Rough figures, taken from calculations and perturbed at random

{"compound": "baddeleyite-type HfO2", "system": "Li interstitial and C at a site normally held by O on neighbouring sites", "method": "approximate HSE06", "remark": "the host may rearrange around C_O–Li_i(+7); C_O–Li_i(+7) may not be converged; C_O–Li_i(+5) may not be converged", "+7/+5 level, VBM-referenced [eV]": 2.43}